Machine-learning estimates, not calculations

Formula  Method  Remark  Work of separation W_sep [J/m2]
PtGeSe(010)/SrAgP(10-10)  ML-r2SCAN+rVV10  -  0.81
Ba(110) in contact with Ta2O5(111)  ML-r2SCAN+rVV10  this method failed a lab check: a work of adhesion's change between two substrates  1.55
RbBr(100)/OsSb2(101)  ML-r2SCAN+rVV10  -  0.41
CoSi(111)/YAg(111)  ML-r2SCAN+rVV10  -  3.18
Cmc21 SrBi2Ta2O9(100) on R-3m NaErS2(10-14)  ML-r2SCAN+rVV10  -  1.09
Pm-3m Cu3Au(111) on Pm-3m ErMg(111)  ML-r2SCAN+rVV10  -  2.94
BaH2(001)/AgGaSe2(101)  ML-r2SCAN+rVV10  -  0.73
TaP(001)/InS(100)  ML-r2SCAN+rVV10  this method failed a lab check: work of separation  3
SiO2(110) [I-42d]/ZnTiO3(10-14)  ML-r2SCAN+rVV10  -  2.01
Fe3Al(100)/ScSe(100)  ML-r2SCAN+rVV10  -  1.84
Li3NbO4(110)/cubic CdS(110)  ML-r2SCAN+rVV10  -  0.57
PtGe(001)/ZnSiAs2(100)  ML-r2SCAN+rVV10  this method failed a lab check: work of separation  1.5